compound, space group, functional, result
CoO8P2Sr, P31c, ML-r2SCAN+U, estimated volumetric deformation potential of the energy gap 0.01 eV
Ga2Mn3Si4, Cmcm, ML-PBEsol, net magnetization 0.013 T